Estimated by a model fitted to DFT

When the Mg-Be pair (Mg$_{Hf}$–Be$_{i}$) in ferroelectric orthorhombic HfO$_{2}$ is calculated with ML-estimated HSE, the binding energy of the complex (neutral pair from neutral constituents, isolated defects minus complex) is 8 eV.